Surrogate-model predictions

Q: What does estimated HSE06 give for Ag on the Hf site paired with a N atom at an interstitial site in monoclinic HfO2?
A: The stabilization energy of the pair in Ag_Hf(-1) + N_i(+3) → Ag_Hf–N_i(+2) is 2.19 eV.

Q: What does surrogate HSE06 give for a complex of tin in place of one zinc atom and a lithium interstitial in wurtzite ZnO (P63mc)?
A: The binding energy (positive if they attract) (Sn_Zn(+2) + Li_i(+1) → Sn_Zn–Li_i(+3)) is -0.95 eV.

Task: estimate the estimated HSE06 result for a Ge_Al substitution next to a Be atom at an interstitial site in α-Al2O3.
Answer: binding energy of the pair in charge state -3 1.69 eV

Task: estimate the estimated HSE06 result for Se on O's site next to Si on Hf's site in HfZrO4 (Pc) (an ordered alloy).
Answer: pair binding energy (Se_O(+4) + Si_Hf(0) → Se_O–Si_Hf(+4)) 2.74 eV

Q: What does ML-predicted HSE06 give for one F atom in place of a host C atom next to a single K interstitial in 4H-SiC?
A: The defect-pair binding energy for F_C(+1) + K_i(+1) → F_C–K_i(+2) is 0.38 eV.

Q: What does ML-predicted HSE06 give for the H_i-Na_i pair in zinc-blende SiGe (F-43m) (an ordered alloy)?
A: The binding energy of the complex formed via H_i(-1) + Na_i(+1) → H_i–Na_i(0) is 0.72 eV.

Task: estimate the ML-estimated HSE06 result for C on O's site next to interstitial Fe in β-Ga2O3.
Answer: reaction energy gain for C_O(0) + Fe_i(+1) → C_O–Fe_i(+1) 0.5 eV

Q: What does ML-HSE06 give for a nearest-neighbor pair of an As vacancy and As replacing a Ga atom in zinc-blende GaAs (F-43m)?
A: The neutral binding energy is 1.72 eV.

Task: estimate the estimated HSE06 result for the Lu_Ga-Sr_Zn complex in crystalline InGaZnO4, with Ga and Zn ordered in rows.
Answer: binding energy (positive if they attract) (Lu_Ga(0) + Sr_Zn(0) → Lu_Ga–Sr_Zn(0)) 0.06 eV

Task: estimate the estimated HSE06 result for a Co_i interstitial next to a Co atom at an interstitial site in silicon.
Answer: binding energy of the complex formed via Co_i(0) + Co_i(+1) → Co_i–Co_i(+1) 0.2 eV

Task: estimate the estimated HSE06 result for N on the Al sublattice directly beside the C interstitial in w-AlN.
Answer: binding energy of the +1 complex 4.9 eV

Task: estimate the surrogate HSE06 result for Na replacing an In atom paired with the O vacancy in bixbyite In2O3.
Answer: energy released by the reaction Na_In(-2) + v_O(+2) → Na_In–v_O(0) 2.06 eV

Task: estimate the ML-predicted HSE06 result for Be on Ga's site next to Y on Ga's site in wurtzite GaN.
Answer: stabilization energy of the pair in Be_Ga(0) + Y_Ga(0) → Be_Ga–Y_Ga(0) 0.36 eV

Q: What does surrogate HSE06 give for C on Ga's site next to Zr on Ga's site in In0.5Ga0.5As, with In and Ga in alternate (001) planes (the real alloy is mostly random)?
A: The binding energy (positive if they attract) (Fermi level at the valence band's top) is -0.13 eV.

Task: estimate the ML-HSE06 result for a single C atom replacing N in the first coordination shell of a single Y atom replacing B in bulk hexagonal BN.
Answer: binding energy (attraction positive) for C_N(+1) + Y_B(+1) + h⁺ → C_N–Y_B(+3) 1.28 eV

Task: estimate the ML-predicted HSE06 result for a nearest-neighbor pair of a vacant phosphorus site and a nitrogen atom occupying a phosphorus site in zinc-blende InP.
Answer: binding energy (positive if they attract) (N_P(0) + v_P(-1) → N_P–v_P(-1)) 0.16 eV